crystal  theory  remark  Young's modulus [GPa]
amorphous Ti13Zr87  ML-r²SCAN  a learned potential made the glass; the modulus is about 15% above a fully relaxed glass's  64
amorphous As43Si10Se35O12  ML-r2SCAN+rVV10  a learned potential made the glass  19.0
amorphous Ag78Te22  ML-r2SCAN+rVV10  a learned potential made the glass  44.9
amorphous Si0.52B0.43H0.05 (2.066 g/cc)  ML-r2SCAN+rVV10  a learned potential made the glass  117
amorphous Bi0.52Al0.42Hf0.06O1.53  ML-r2SCAN+rVV10  a learned potential made the glass  72
amorphous In27Se58Si15  ML-r2SCAN+rVV10  a learned potential made the glass  25.9
amorphous Te0.74Al0.26O1.87  ML-r2SCAN+rVV10  a learned potential made the glass  51.2
amorphous Ge29Sn17Te54  ML-r2SCAN+rVV10  a learned potential made the glass  27.0
amorphous Sn6Se31Te63  ML-r2SCAN+rVV10  a learned potential made the glass  18.3
amorphous Hf0.77Al0.16Zr0.07O1.92  ML-r2SCAN+rVV10  a learned potential made the glass  152
amorphous S43Te23Zr34  ML-r2SCAN+rVV10  a learned potential made the glass  45.8
amorphous C92P8 (3.100 g/cc)  ML-r2SCAN+rVV10  a learned potential made the glass  631
amorphous Sn36Zn35Ag29 oxide  ML-r2SCAN+rVV10  a learned potential made the glass  93
amorphous Si0.55Al0.38Ta0.07O1.845  ML-r2SCAN+rVV10  a learned potential made the glass  81
amorphous As31Ti69  ML-r2SCAN+rVV10  a learned potential made the glass  130
amorphous Hf0.71Zr0.2Ta0.09O2.045  ML-r2SCAN+rVV10  a learned potential made the glass  144
amorphous S30Sb14Se27Te29  ML-r2SCAN+rVV10  a learned potential made the glass  17.2
amorphous Al21Ge8Sb28Te43  ML-r2SCAN+rVV10  a learned potential made the glass  30.6
amorphous Sn0.44In0.32Si0.24O1.84  ML-r2SCAN+rVV10  a learned potential made the glass  103
amorphous Hf51Y49 oxynitride with 44% N  ML-r2SCAN+rVV10  a learned potential made the glass  129
amorphous Si63N22H15 at 2.090 g/cm³  ML-r2SCAN+rVV10  a learned potential made the glass  95
amorphous Ti0.44Sr0.31Zr0.25OxNy (N/(N+O) = 0.42)  ML-r2SCAN+rVV10  a learned potential made the glass  100
amorphous Zr0.67Si0.15Ta0.13Y0.05O2.04  ML-r2SCAN+rVV10  a learned potential made the glass  120
amorphous In0.77Zn0.13Sn0.1O1.485  ML-r2SCAN+rVV10  a learned potential made the glass  110